# ML estimates

[ML-r2SCAN+rVV10] MoZrGe (R-3m): N(E_F) = 0.48 per eV per atom
[ML-r²SCAN] Fe6GaP (Amm2): slope of ln(magnetic moment) vs. ln(volume) = 0.8
[ML-r2SCAN shifted to the HSE06 gap + SOC] AgPbBiSe3 (P21/m): optical absorption edge at 1 μm⁻¹ (direct transitions only) = 1.0 eV
[ML-r2SCAN+rVV10] PtTlF6 (P-1): predicted smallest valence-to-conduction band separation at the same k-point = 1.1 eV
[ML-r2SCAN+rVV10] Ga2Th2KGe2N2 (P-3m1): Im ε_inter at ħω = 0.75 eV = 3.8
[ML-r²SCAN] VTmGe4 (Amm2): modulus of elasticity in tension = 165 GPa
[ML-r2SCAN+rVV10 shifted to the HSE06 gap] BeKClF2 (P-1): optical absorption edge at 1 μm⁻¹ (direct transitions only) = 7.9 eV
[ML-r2SCAN+rVV10] CdCs6I8 (Fm-3m): formation energy with SOC = -1.5 eV atom⁻¹